Surrogate-model predictions

Task: estimate the ML-estimated r²SCAN+rVV10 result for the tetragonal TaNi2(001)/tetragonal CoSn2(110) interface.
Answer: work of separation (WoS) 3.1 J/m²

Task: estimate the ML-estimated r²SCAN+rVV10 result for the trigonal PdTe2(0001)/orthorhombic BaCu2Se2(101) interface (remark: this method failed a lab check: work of separation).
Answer: work of separation (WoS) 0.72 J/m²

Task: estimate the ML-estimated r²SCAN+rVV10 result for Pcca BiGaO3(001) on P-31m PbSb2O6(10-12).
Answer: work of separation (WoS) 1.27 J/m²

Task: estimate the ML-estimated r²SCAN+rVV10 result for the orthorhombic Cd2GeAs4(001)/triclinic HfZrO4(001) [baddeleyite (001)] interface.
Answer: work of separation (WoS) 0.7 J/m²

Task: estimate the ML-estimated r²SCAN+rVV10 result for Fm-3m Ir2P(111) on P2/c YTaO4(010) (remark: this method failed a lab check: work of separation).
Answer: work of separation (WoS) 0.92 J/m²

Q: What does ML-estimated r²SCAN+rVV10 give for W5Si3-type W5Si3(101) covered by Cu3Au(111) (remark: this method has passed no lab check, and failed one on pairs that react)?
A: The interfacial cleavage energy is 3.39 J/m².

Q: What does ML-estimated r²SCAN+rVV10 give for Fd-3m LuIr2(110) on P2/c InTaO4(110) (remark: this method failed a lab check: work of separation)?
A: The work of separation (WoS) is 2.71 J/m².

Q: What does ML-estimated r²SCAN+rVV10 give for Pca21 PtGeSe(010) on P-3m1 SrMg2As2(10-11)?
A: The work of separation (WoS) is 0.6 J/m².

Task: estimate the ML-estimated r²SCAN+rVV10 result for I4/mmm OsAl2(101) on Pa-3 MgSe2(110).
Answer: work of separation (WoS) 2.37 J/m²

Q: What does ML-estimated r²SCAN+rVV10 give for the cubic PtIn2(111)/cubic Ag(111) interface?
A: The work of separation (WoS) is 1.62 J/m².

Task: estimate the ML-estimated r²SCAN+rVV10 result for the hexagonal MoN(11-20)/cubic YPd3(111) interface.
Answer: work of separation (WoS) 3.42 J/m²

Task: estimate the ML-estimated r²SCAN+rVV10 result for the hexagonal YSi2(10-10)/cubic ZrC(100) interface.
Answer: work of separation (WoS) 2.4 J/m²

Task: estimate the ML-estimated r²SCAN+rVV10 result for fluorite-type NiSi2(110) covered by CuZn(110) (remark: this method has passed no lab check, and failed one on pairs that react).
Answer: interfacial cleavage energy 2.68 J/m²

Q: What does ML-estimated r²SCAN+rVV10 give for the tetragonal Nb4N5(100)/orthorhombic La4O4Se3(100) interface (remark: this method failed a lab check: work of separation)?
A: The work of separation (WoS) is 1.16 J/m².

Q: What does ML-estimated r²SCAN+rVV10 give for Fm-3m Th(111) on Pnma CaH2(001) (remark: this method failed a lab check: work of separation)?
A: The work of separation (WoS) is 1.4 J/m².

Task: estimate the ML-estimated r²SCAN+rVV10 result for V-terminated A15-type V3Si(001) covered by RuAl(110) (remark: this method has passed no lab check, and failed one on pairs that react).
Answer: interfacial cleavage energy 4.21 J/m²

Q: What does ML-estimated r²SCAN+rVV10 give for P6422 TaSi2(0001) on P63/mmc MoTe2(0001) (remark: this method failed a lab check: work of separation)?
A: The work of separation (WoS) is 0.82 J/m².

Q: What does ML-estimated r²SCAN+rVV10 give for the cubic MgCu2(100)/orthorhombic CdUO4(010) interface (remark: this method failed a lab check: work of separation)?
A: The work of separation (WoS) is 1.73 J/m².

Q: What does ML-estimated r²SCAN+rVV10 give for the W(110) (Im-3m)/orthorhombic MoGe2(001) interface?
A: The work of separation (WoS) is 4.27 J/m².

Q: What does ML-estimated r²SCAN+rVV10 give for TaN(10−10) (tungsten carbide type) covered by Al(001) (remark: this method has passed no lab check, and failed one on pairs that react)?
A: The interfacial cleavage energy is 2 J/m².

Task: estimate the ML-estimated r²SCAN+rVV10 result for C40-type VSi2(0001) covered by Nb(110) (remark: this method has passed no lab check, and failed one on pairs that react).
Answer: interfacial cleavage energy 4.63 J/m²

Q: What does ML-estimated r²SCAN+rVV10 give for the orthorhombic TiGe2(001)/hexagonal CdSe(0001)B interface (remark: this method failed a lab check: work of separation)?
A: The work of separation (WoS) is 0.92 J/m².

Task: estimate the ML-estimated r²SCAN+rVV10 result for the hexagonal SrAs(10-10)/rhombohedral NaInSe2(10-14) interface.
Answer: work of separation (WoS) 0.95 J/m²

Q: What does ML-estimated r²SCAN+rVV10 give for Fm-3m Au(111) on P63/mmc Hf(0001)?
A: The work of separation (WoS) is 3.92 J/m².

Task: estimate the ML-estimated r²SCAN+rVV10 result for the orthorhombic RuGa2(001)/rhombohedral Tl2O(0001) interface.
Answer: work of separation (WoS) 0.91 J/m²

Task: estimate the ML-estimated r²SCAN+rVV10 result for the hexagonal MoP(10-11)/cubic ThTe(110) interface.
Answer: work of separation (WoS) 2.65 J/m²

Q: What does ML-estimated r²SCAN+rVV10 give for P41212 Ti5Si4(101) on Fm-3m BaSe(100) (remark: this method failed a lab check: work of separation)?
A: The work of separation (WoS) is 0.92 J/m².

Q: What does ML-estimated r²SCAN+rVV10 give for the orthorhombic ZrGe(110)/cubic TmIn3(110) interface?
A: The work of separation (WoS) is 1.96 J/m².

Task: estimate the ML-estimated r²SCAN+rVV10 result for the hexagonal Hf2S(0001)/orthorhombic Ca3SiO(110) interface (remark: this method failed a lab check: work of separation).
Answer: work of separation (WoS) 1.83 J/m²

Task: estimate the ML-estimated r²SCAN+rVV10 result for the hexagonal NbB2(0001)/SnSe(100) (Pnma) interface (remark: this method failed a lab check: work of separation).
Answer: work of separation (WoS) 2.39 J/m²

Task: estimate the ML-estimated r²SCAN+rVV10 result for P6/mmm YSi2(11-20) on P21/m MoTe2(001).
Answer: work of separation (WoS) 0.55 J/m²

Task: estimate the ML-estimated r²SCAN+rVV10 result for the orthorhombic CaNb2O6(100)/tetragonal Ag2ZnSnS4(001) interface.
Answer: work of separation (WoS) 1.28 J/m²